Estimates only: a machine-learned model predicted what each named method would give, and no value below is a calculation or measurement. Some random noise has been added.

ML-estimated HSE | interstitial Al next to interstitial W in zinc-blende SiGe (F-43m, an ordered alloy) | binding energy (positive if they attract) (between neutral defects) | 0.97 eV
For a monovacancy with three N and one P substituted in its first shell in Ge (germanium) (remark: all defects neutral), the total vacancy-dopant binding energy expected from ML-estimated HSE is 7.0 eV.
Evaluating the binding energy (positive if they attract) (between neutral defects) for the B-Ni pair (B_Si–Ni_Si) in zincblende SiGe (long-range-ordered alloy) with ML-estimated HSE gives 0.14 eV.
For the Co_i defect trapped by the Mg4V complex in diamond-cubic germanium, we find the ML-estimated HSE capture energy (drop in energy on adding one neutral interstitial to the neutral cluster) to be 2.2 eV.
The ML-estimated HSE functional places the sequential binding energy (energy with which the preformed neutral cluster holds one further neutral interstitial) for Co at an interstitial site held at a complex of one vacancy and four Te on adjoining lattice sites in diamond cubic Si at 1.0 eV.
The predicted pairing energy for neutral defects (positive means attraction) for Ni in an interstitial position neighboring Cu on the Si site in zinc-blende GeSi (chemically ordered alloy), using ML-estimated HSE, is 1.4 eV.
